Approximate values from a learned model

Compound & Theory & Remark & Density [g/cm³] \\
\hline
amorphous Ge57Si19Ru16Sn8 oxide & ML-r²SCAN+rVV10 & a learned potential made the glass & 3.8 \\
glassy FeWSr (atomic ratio Fe:W:Sr = 63:22:15) & ML-DFT-r2SCAN & a learned potential made the glass & 8.6 \\
amorphous Ga16Ge11S73 & ML-r²SCAN+rVV10 & a learned potential made the glass & 2.7 \\
Na$_{20.6}$Ta$_{19.8}$O$_{59.7}$ glass & ML-r²SCAN+rVV10 & a learned potential made the glass & 5.9 \\
Hf$_{12.5}$Nb$_{11.3}$La$_{4.2}$Ti$_{4.2}$O$_{67.8}$ glass & ML-r²SCAN+rVV10 & a learned potential made the glass & 6.5 \\
amorphous Lu35Ga28Si19In18 oxide & ML-r²SCAN+rVV10 & a learned potential made the glass & 6.4 \\
glassy CoFeB (atomic ratio Co:Fe:B = 72:7:21) & ML-DFT-r2SCAN & a learned potential made the glass & 8.3 \\
SbSeS glass (atomic ratio Sb:Se:S = 34:55:11) & ML-r²SCAN+rVV10 & a learned potential made the glass & 5.0 \\